Properties predicted by machine learning for real and hypothetical materials

RbZnVF₆ (space group Imma, orthorhombic) | ML-r2SCAN+U | distance to the next valence band of its spin: 0.019 eV
NiGa₂PoO₆ (space group C2/c, monoclinic) | ML-r2SCAN+U | distance to the next valence band of its spin: 0.029 eV